A fitted model's guesses for materials that may not exist (not first-principles results):

At the ML-DFT (r2SCAN) level, Ru₂Si deposited on c-BN(110) shows an interface energy of 3.8 J/m².